None of the values below was calculated or measured; each is a machine-learned estimate of what the named method would yield. Some random noise has been added.

For a system consisting of a complex of one vacancy and one Al on adjoining lattice sites in diamond cubic Si (Fd-3m) with one S atom in an interstitial position attached (remark: all defects neutral), the ML-predicted HSE06 hybrid DFT incremental interstitial binding energy is 4.7 eV.
ML-predicted r2SCAN meta-GGA puts the interface segregation energy (referenced to the dopant inside the semiconductor, negative if the best interface site attracts it) for the Se-on-Si substitution sitting between the CaBi2 (relaxed from COD 7226121) film and the SiGe(001) surface (remark: an idealized interface) at -2.4 eV.
ML-predicted r2SCAN meta-GGA predicts the segregation energy (negative when the best interface site is more stable than a site inside the semiconductor) for Ga at a site normally held by Si placed at the ScPt3-on-Si(001) interface (remark: an idealized interface) to be about -1.14 eV.
If ML-predicted r2SCAN meta-GGA is used for the Ga (α-gallium)/Si(001) heterointerface hosting In at a site normally held by Si (remark: an idealized interface), the resulting segregation energy (energy change on moving the dopant from inside the semiconductor to its most stable interface site) is about -1.2 eV.
Note that the ML-predicted r2SCAN meta-GGA segregation energy (energy change on moving the dopant from inside the semiconductor to its most stable interface site) for Bi occupying one Si site where ScNi meets Si(001) (remark: an idealized interface) is about -1.52 eV.
The binding energy (positive if they attract) (between neutral defects) obtained with ML-predicted HSE06 hybrid DFT for Cd on Ge's site next to interstitial F in diamond-cubic Ge (Fd-3m) is about 1.23 eV.
The value we adopt for the ML-predicted HSE06 hybrid DFT pairing energy for neutral pair from neutral constituents (isolated defects minus complex) of the P_O–Cuᵢ complex in orthorhombic HfO₂ (hafnium oxide) (Pca2₁) is about 3.7 eV.
Modelling an extra B atom between lattice sites at the PtSn4 (relaxed from COD 1522862)/Si(110) interface (remark: an idealized interface) with ML-predicted r2SCAN meta-GGA, one finds that the energy of segregation (dopant at the optimal interface site minus dopant in the semiconductor) is about -3.6 eV.
With the ML-predicted r2SCAN meta-GGA functional, the segregation energy (final minus initial energy as the dopant leaves the semiconductor interior for the best interface site) for an interface between NbB and Si(001) containing one Ta atom in an interstitial position (remark: an idealized interface) works out to about -3.1 eV.
The value we adopt for the ML-predicted r2SCAN meta-GGA best-site segregation energy (interface minus semiconductor interior) of an interface between IrSn2 and Si(110) containing substitutional Te on the Si site (remark: an idealized interface) is -2.10 eV.
For a single P3V defect in diamond-cubic Ge (Fd-3m), the ML-predicted HSE06 hybrid DFT total neutral-cluster binding energy is 4.4 eV.
For substitutional B on the Zr site complexed with substitutional Cl on the O site (B_Zr–Cl_O) in baddeleyite (ZrO2), ML-predicted HSE06 hybrid DFT gives the binding energy E_b for neutral pair from neutral constituents (> 0 is attractive) as 5.05 eV.
With the ML-predicted HSE06 hybrid DFT functional, the complex binding energy (neutral pair from neutral constituents, > 0 is attractive) for a nearest-neighbor Sb$_\text{Se}$–Bi$_\text{Se}$ pair in 2H-tungsten(IV) selenide works out to 0.1 eV.
Estimated Eb (neutral pair from neutral constituents, positive means attraction) for substitutional Mg on the Si site next to substitutional Sn on the Ge site (MgSi–SnGe) in zinc-blende Si₀.₅Ge₀.₅ (ordered alloy phase) (ML-predicted HSE06 hybrid DFT): 0.1 eV.
The ML-predicted HSE06 hybrid DFT total complex binding energy (summed formation energies of the neutral constituents minus that of the neutral cluster) for a monovacancy with two Be and one Mg substituted in its first shell in diamond-cubic germanium (Fd3̄m, cubic) is 2.8 eV.
With the ML-predicted HSE06 hybrid DFT functional, the overall cluster binding energy (all species neutral, positive when more stable than the fully separated parts) for a vacancy with two Se and two S on neighbouring lattice sites in Si works out to 11.1 eV.
